Machine-learning estimates for known or invented materials (not simulated directly).

crystal  symmetry  method  remark  result
film of Ni(001) on corundum-type In2O3(0001)  -  ML-r2SCAN+rVV10 with HSE06 band edges  -  electron injection barrier -0.40 eV
a-Ge25Se49Te26  -  ML-r2SCAN+rVV10  a learned potential made the glass  elastic modulus 15.8 GPa
TaNi2Ga on AlGaN2(000-1)  -  ML-r²SCAN  -  γ_int 1.50 J m⁻²
a-B86N14  -  ML-r²SCAN  a learned potential made the glass; the modulus is about 15% above a fully relaxed glass's  elastic modulus 233 GPa
Ni2Mg3Al3  P-62m, No. 189  ML-r²SCAN  -  estimated band gap E_g 0.00 eV
ScGa14N15  Cmc21  ML-r²SCAN  -  static k value 10.4
Ga0.875In0.125As/AlSb0.625As0.375, coherently strained to (001)-oriented GaSb  -  ML-HSE06 + spin-orbit coupling  this method failed a lab check  valence band offset of In0.125Ga0.875As with respect to AlAs0.375Sb0.625 0.25 eV
Cd0.6875Hg0.3125Te/Hg0.375Cd0.625Se0.5625Te0.4375, coherently strained to (001)-oriented CdSe0.75Te0.25  -  ML-HSE06 + spin-orbit coupling  this method failed a lab check  conduction band offset of Hg0.375Cd0.625Se0.5625Te0.4375 with respect to Hg0.3125Cd0.6875Te -0.47 eV